Rough figures, taken from calculations and perturbed at random.

The entry for the $\mathrm{N_{O}}$–$\mathrm{P_{Si}}$ pair in ZrSiO$_{4}$ (#141) (remark: N_O–P_Si(+6) may not be converged; N_O–P_Si(+5) may not be converged; the host may rearrange around N_O–P_Si(+5)) records the approximate PBE0 transition level ε(+6/+5) measured from the VBM as about 0.65 eV.
Next is $\mathrm{Cl_{C}}$ in 4H-SiC, where approximate HSE06 puts the transition level ε(+1/0) measured from the VBM at 2.7 eV.
Property: transition level ε(+2/+1) measured from the VBM; system: the $\mathrm{La_{Zr}}$–$\mathrm{H_{i}}$ pair in baddeleyite (ZrO$_{2}$) (remark: the host may rearrange around La_Zr–H_i(+2)); approximate HSE06 value: about 0.50 eV.
Approximate r2SCAN predicts the transition level ε(-1/-2) measured from the VBM for the $\mathrm{Al_{C}}$–$\mathrm{B_{C}}$ pair in diamond (C) to be about 3.62 eV.
The table lists the approximate r2SCAN transition level ε(-1/-3) measured from the VBM for the $\mathrm{Ba_{Hf}}$–$\mathrm{In_{Hf}}$ pair in monoclinic HfO$_{2}$ (remark: the host may rearrange around Ba_Hf–In_Hf(-1)) as about 1.2 eV.
[approximate PBE0] The transition level ε(0/-1) measured from the VBM for $\mathrm{V_{La}}$ in hexagonal La$_{2}$O$_{3}$ (remark: the host may rearrange around v_La(0); the host may rearrange around v_La(-1)) is about 1.3 eV.
The approximate PBE0 number for the transition level ε(-1/-3) measured from the VBM of F on O's site next to a vacancy of Hf in monoclinic HfO2 (P21/c) (remark: the host may rearrange around F_O–v_Hf(-1)) is about 2.4 eV.
Result for the $\mathrm{Si_{Hf}}$–$\mathrm{Ta_{Hf}}$ pair in ordered Hf$_{0.5}$Zr$_{0.5}$O$_{2}$ (#7, an ordered alloy), approximate r2SCAN level, transition level ε(+2/+1) measured from the VBM: about 0.5 eV.
Here the transition level ε(+3/+1) measured from the VBM for the $\mathrm{S_{O}}$–$\mathrm{Zr_{Ga}}$ pair in monoclinic Ga$_{2}$O$_{3}$ is given by approximate PBE0 as 1.5 eV.
If approximate r2SCAN is used for the $\mathrm{Hf_{In}}$–$\mathrm{Mo_{In}}$ pair in bixbyite In$_{2}$O$_{3}$, the resulting transition level ε(+3/+2) measured from the VBM is about 1.3 eV.
With the approximate r2SCAN functional, the transition level ε(+2/+1) measured from the VBM for B on Si's site next to a vacancy of O in HfSiO4 (I41/amd) works out to 0.21 eV.
Q: What is the approximate PBE0 transition level ε(+2/+1) measured from the VBM for the $\mathrm{Be_{Al}}$–$\mathrm{V_{Al}}$ pair in 2H-AlN (remark: Be_Al–v_Al(+2) can rearrange into a lower defect; the host may rearrange around Be_Al–v_Al(+2); Be_Al–v_Al(+1) can rearrange into a lower defect; the host may rearrange around Be_Al–v_Al(+1); Be_Al–v_Al can rearrange into a lower defect)? A: 1.01 eV.
